ML estimates for known or invented materials (not calculations)

Na3PdH4 (space group I-42m) / ML-HSE06 / predicted energy band gap 0.0 eV
Zr₂Pu₂Na₇KSe₁₂ (space group P1̄, no. 2) / ML-HSE06 / predicted energy band gap 1.4 eV
SrNiVP₃O₁₂ (space group R3, no. 146) / ML-HSE06 / predicted energy band gap 2.4 eV
HgNa₂GeS₄ (space group I4̄2m, no. 121) / ML-DD-r2SCANH with spin-orbit coupling / predicted energy band gap 3.0 eV
MnTiScTe₃ (space group P6₃/mmc, no. 194) / ML-HSE06 / predicted energy band gap 0.2 eV
FeAl₂BI₈ (space group Pmmn, no. 59) / ML-HSE06 / predicted energy band gap 2.4 eV
AlBa₂AsSb (space group Pmmn, no. 59) / ML-HSE06 / predicted energy band gap 0.0 eV
TlAlPo₂ (space group R3̄m, no. 166) / ML-HSE06 / predicted energy band gap 0.1 eV
Fr₃SeF₈ (space group I4̄2m, no. 121) / ML-HSE06 / predicted energy band gap 1.8 eV
Bi₄SrBa₃Se₈F₄ (space group P1̄, no. 2) / ML-DD-RSH-CAM with spin-orbit coupling / predicted energy band gap 1.3 eV
PtNiTeO₆ (space group P3̄1c, no. 163) / ML-HSE06 / predicted energy band gap 3.5 eV
TiCu3Si2Se6S2 (space group P-1) / ML-HSE06 / predicted energy band gap 0.4 eV